ML-r2SCAN+rVV10 with HSE06 band edges gives Ni(001)/SrO(110) an n-type barrier height of 1.73 eV.
ML-DFT-r2SCAN gives the (010) surface of SrPr2O4 (Pnma) (remark: 4f levels left out) an ionization potential of 4.39 eV.
ML-DFT-r2SCAN predicts that a neutral O vacancy in monoclinic Ti₃In₃Se₂O₈ (#7) (O-rich conditions) has an energy of formation of 4.46 eV.
ML-r2SCAN+rVV10 with HSE06 band edges predicts that the 1L WSSe (Se side down)/In(001) interface (remark: this method failed a lab check) has an n-type barrier height of 0.84 eV.
ML-r2SCAN+rVV10 gives tetragonal Ca₂La₂Sb₂Ge (#139) a ΔEf of -1.12 eV atom⁻¹.
ML-r2SCAN+rVV10 gives the 1L GeS/RuO₂(110) interface an energy per unit area to separate the interface into unrelaxed slabs of 2.06 J m⁻².
ML-DFT-r2SCAN gives orthorhombic Zr₂RhB₄ (#44) a ΔEf of -0.87 eV atom⁻¹.
an ML model of a dielectric-dependent hybrid + spin-orbit coupling predicts that β-In0.5Ga1.5O3/β-Al0.25In0.25Ga1.5O3 on β-Al0.25Ga1.75O3(001) (remark: this method failed a lab check) has a conduction band offset Ec(second layer) − Ec(first layer) of 0.37 eV.
ML-DFT-r2SCAN gives Si₂₉.₄Sc₄.₈O₆₅.₉ glass (remark: a learned potential made the glass) a ΔE_form of -3.00 eV atom⁻¹.
ML-r2SCAN with HSE06 band edges predicts that a F atom occupying an O lattice site in monoclinic ScMo₂AsO₉ (#15) (remark: further charges may be stable) has an ε(0/-) − Ev of 4.07 eV.
ML-r2SCAN+rVV10 gives monolayer PdS2 on Tl(0001) an energy per unit area to separate the interface into unrelaxed slabs of 0.52 J m⁻².
ML-r2SCAN+rVV10 predicts that orthorhombic ZnAl₂Se₂S₂ (#74) (T = 300 K) has an isotopically pure lattice thermal conductivity of 9.5 W m-1 K-1.
ML-r2SCAN+rVV10 gives the P3₁21 BeF₂(101̄0)/P2/c GdTaO₄(111̄) interface (remark: this method failed a lab check) a W_sep of 1.56 J m⁻².
ML-r2SCAN+U and PBEsol+U predicts that cubic YCu₃Fe₄O₁₂ (#204) has an optical permittivity ε_opt of 14.3.
ML-r2SCAN+rVV10 predicts that Si₂₂.₇Ga₇.₁B₅.₇O₆₄.₅ glass (remark: a learned potential made the glass) has a per-atom formation energy of -2.69 eV atom⁻¹.
ML-r2SCAN+rVV10 gives the 1L GaTe/ZrN(100) interface an energy per unit area to separate the interface into unrelaxed slabs of 1.00 J m⁻².
ML-DFT-HSE06 gives silicon-arsenic-antimony-selenium glass (8 at.% Si, 14 at.% As, 26 at.% Sb and 52 at.% Se) (remark: a learned potential made the glass) an estimated bandgap energy with band tails omitted of 2.00 eV.
ML-DFT-r2SCAN gives KCdVO4 (Cmcm) (remark: without LO-TO splitting) a highest Γ-point phonon frequency of 907 cm^-1.
ML-DFT-HSE06 gives a Mg atom occupying an Al lattice site in trigonal AlPO₄ (#152) (remark: further charges may be stable) an ε(0/-) − Ev of 1.13 eV.
ML-r2SCAN+rVV10 with HSE06 band edges predicts that P4/nmm ZrSiSe(001) on P212121 BaSiO3(001), fit 2 (remark: this method failed a lab check) has an n-type barrier height of 4.33 eV.
ML-r2SCAN+rVV10 with HSE06 band edges gives F4̄3m GaN(110) covered by P2₁/c NdSe₂(100) (remark: 4f levels left out) a valence band offset Ev(film) − Ev(substrate) of 1.48 eV.
ML-r2SCAN+rVV10 predicts that amorphous Al79Ca11Ge10 oxide (remark: a learned potential made the glass) has a per-atom formation energy of -3.06 eV atom⁻¹.
ML-DFT-r2SCAN predicts that hexagonal Mg₆AlIn (#187) has a bulk modulus B of 45.8 GPa.
ML-r2SCAN+rVV10 with HSE06 band edges predicts that Cmcm NaAlF₄(010) covered by Ama2 Sr₂SnS₄(100) has a valence band offset Ev(film) − Ev(substrate) of 4.39 eV.
ML-DFT-r2SCAN gives crystalline WAlN₂ on HfSiO₄ (remark: a learned potential made the glass) a work per unit area to separate the interface without relaxation of 1.87 J m⁻².
ML-DFT-r2SCAN gives a dilute Ni solute in Au (Fm-3m) a ΔH_sol (elemental solute reference) of 0.54 eV.
ML-r2SCAN+rVV10 predicts that the 1L h-BN/Mo(110) interface has an energy per unit area to separate the interface into unrelaxed slabs of 1.35 J m⁻².
ML-r2SCAN with HSE06's shift gives Hf₁₆.₆B₇.₃Zr₅.₉Si₄.₈O₆₅.₅ glass (remark: a learned potential made the glass; this method failed a lab check) an estimated optical band gap Eg from the Tauc plot of 5.55 eV.
ML-r2SCAN and r2SCAN+rVV10 predicts that rhombohedral NaLiZn₂Sn₂P₂S₂ (#160) has a static dielectric constant ε0 of 17.2.
ML-DFT-r2SCAN gives monoclinic YTa₄₀Al₉C₂₈ (#10) an estimated bandgap energy of 0.00 eV.
ML-DFT-r2SCAN predicts that tetragonal TaYO₄ (#141) has a bulk modulus B of 161 GPa.
ML-DFT-r2SCAN gives orthorhombic Mn₃PtP₂ (#26) an estimated bandgap energy of 0.00 eV.